Calculated results with some random noise added

{"compound": "monoclinic HfO2", "system": "substitutional Lu on the Hf sublattice paired with a Zr atom occupying a Hf site", "method": "approximate HSE06", "transition level for 0/-1 relative to the VBM [eV]": 0.62}
{"compound": "α-Al2O3", "system": "single Ca atom replacing Al and substitutional F on the O site on neighbouring sites", "method": "approximate HSE06", "+2/+1 level relative to the VBM [eV]": 0.37}